| Crystal | Space group | Method | Hole effective mass [m_0] |
|---|---|---|---|
| ZnGaSiO₄ | C2/m | ML-r2SCAN+U | 2.18 |
| Ba(OH)₂·H₂O | Pmc2₁ | ML-r2SCAN+rVV10 | 4.7 |
| Fr₂AgGa₃F₁₂ | R-3m | ML-r2SCAN | 34 |
| Ba₂As₂O₇ | C2/m | ML-r2SCAN | 3.3 |
| Rb3CuSb2 | R-3c | ML-r2SCAN+rVV10 | 2.59 |
| Ra2TeSe | R-3m | ML-r2SCAN+rVV10 | 0.97 |
| Hf(IO₃)₄ | P4₂/n | ML-r2SCAN+rVV10 | 4.1 |
| Ca₃YN₃ | P6₃/m | ML-r2SCAN | 1.61 |
| RbBiBrF₃ | C2/m | ML-r2SCAN | 4.2 |
| Se34H26 | P-1 | ML-r2SCAN+rVV10 | 3.22 |
| Mg₁₆HfSi₇O₃₂ | P-43m | ML-r2SCAN | 10.1 |
| Zn₃InPSe₃ | R3m | ML-r2SCAN+rVV10 | 0.57 |
| ScSe₂ | Pnma | ML-r2SCAN | 0.56 |
| Mg(SO₂)₂(AsF₆)₂ | Fdd2 | ML-r2SCAN | 27.4 |
| CsNaSnS₃ | Cmcm | ML-r2SCAN+rVV10 | 1.69 |
| IrSn₆Br₃ | R-3c | ML-r2SCAN+rVV10 | 0.50 |
| H₂₈C₂₄SN₅ClO₆ | P1 | ML-r2SCAN+rVV10 | 12.4 |
| Fe₂Ti₃O₉ | C2/c | ML-r2SCAN | 2.90 |
| Sn₂TeSe | P2₁/m | ML-r2SCAN+rVV10 | 0.232 |
| CaB₂TeO₆ | Pna2₁ | ML-r2SCAN | 4.6 |
| C₆H₄FN₃ | P2₁/c | ML-r2SCAN+rVV10 | 6.5 |
| LiCaCoF₆ | C2/c | ML-r2SCAN+U | 26.7 |
| SrLaAlSiO6 | F-43m | ML-r2SCAN | 1.62 |
| Ca₂Ru₃O₈ | C2/m | ML-r2SCAN | 5.7 |